1. N-terminated diamond(110)/Ta2AlC interface: ML-r2SCAN energy per unit interface area 4.4 J/m^2